Estimates for ideal, clean interfaces

| Formula | Functional | Remark | Ideal work of separation [J m⁻²] |
|---|---|---|---|
| layered boron nitride-type BN(0001) with a Ni(111) overlayer | ML-predicted r2SCAN+rVV10 | this method failed its lab check | 0.39 |
| Cmcm LaRh(001) on P63/mmc InGaO3(0001) | ML-predicted r2SCAN+rVV10 | this method failed a lab check: work of separation | 3.56 |
| I4/mmm TiAl3(001) on I41/amd TiO2(112) | ML-predicted r2SCAN+rVV10 | this method failed a lab check: work of separation | 1.92 |
| Ag(001) on Si-ended W5Si3(110) (W5Si3 structure) | ML-predicted r2SCAN+rVV10 | this method has passed no lab check, and failed one on pairs that react | 2.02 |
| CaNb2O6(010) (Pbcn) grown on RbAlF4(001) (P4/mbm) | ML-predicted r2SCAN+rVV10 | - | 0.19 |
| PdTe(10-10) (P63/mmc) grown on PtAl(100) (P213) | ML-predicted r2SCAN+rVV10 | - | 1.29 |
| I4/mcm W5Si3(100) on Pmmn TaNi3(010) | ML-predicted r2SCAN+rVV10 | - | 4.27 |
| Tl(0001) on Pt-ended PtCoO2(0001) (delafossite structure) | ML-predicted r2SCAN+rVV10 | this method has passed no lab check, and failed one on pairs that react | 3.24 |